# Learned estimates of DFT results for known or invented materials

[ML-r2SCAN shifted to the HSE06 gap + SOC] RbInSiO4 (P31c): ideal solar cell efficiency η (thickness L = 0.5 μm, direct absorption) = 0 %
[ML-r2SCAN shifted to the HSE06 gap] Li2ZrCuNF7 (Pmm2, orthorhombic): ideal solar cell efficiency η (thickness L = 0.5 μm, direct absorption) = 2 %
[ML-r2SCAN shifted to the HSE06 gap] ordered Rb0.75Li0.25Pb (Cmcm, orthorhombic): ideal solar cell efficiency η (thickness L = 0.5 μm, direct absorption) = 19 %
[ML-r2SCAN+rVV10 shifted to the HSE06 gap] K2BaThSe4 (P2/m): ideal solar cell efficiency η (thickness L = 0.5 μm, direct absorption) = 3 %
[ML-r2SCAN+rVV10 shifted to the HSE06 gap] Zn2GeTe4 (I-42m, tetragonal): ideal solar cell efficiency η (thickness L = 0.5 μm, direct absorption) = 18 %
[ML-r2SCAN+U shifted to the HSE06 gap] Ba2CaCuMn2F14 (C2/c, monoclinic): ideal solar cell efficiency η (thickness L = 0.5 μm, direct absorption) = 0 %
[ML-r2SCAN shifted to the HSE06 gap] Ba2LaPuO6 (Fm-3m, cubic): ideal solar cell efficiency η (thickness L = 0.5 μm, direct absorption) = 0 %
[ML-r2SCAN+rVV10 shifted to the HSE06 gap] La7C2NI12 (P-1, triclinic): ideal solar cell efficiency η (thickness L = 0.5 μm, direct absorption) = 15 %
[ML-r2SCAN+U shifted to the HSE06 gap] KFe5Si2O12 (C2, monoclinic): ideal solar cell efficiency η (thickness L = 0.5 μm, direct absorption) = 1 %
[ML-r2SCAN+U shifted to the HSE06 gap] Cs2MnF6 (P-3m1, trigonal): ideal solar cell efficiency η (thickness L = 0.5 μm, direct absorption) = 0 %
[ML-r2SCAN shifted to the HSE06 gap] SrCd(SO4)2 (Cmcm): ideal solar cell efficiency η (thickness L = 0.5 μm, direct absorption) = 0 %
[ML-r2SCAN shifted to the HSE06 gap] Ca2NbWN5 (Cmc21): ideal solar cell efficiency η (thickness L = 0.5 μm, direct absorption) = 5 %